Properties predicted by machine learning for known or invented materials (not first-principles results)

Crystal  Symmetry  Functional  Poisson's ratio
ORuZn2Ga  P4/mmm  ML-r²SCAN  0.34
CaZrWN4  No. 11  ML-r²SCAN  0.33